Within ML-r2SCAN+rVV10, non-crystalline La<sub>0.85</sub>Nb<sub>0.15</sub>O<sub>x</sub> (remark: a learned potential made the glass) is found to have a Young's modulus of 79 GPa.